Calculated results with some random noise added

## monoclinic HfO2, Cu_i–Zr_Hf
approximate HSE06 results
E_bind (Fermi level at the host's own trapped hole's level, positive means attraction): 0.25 eV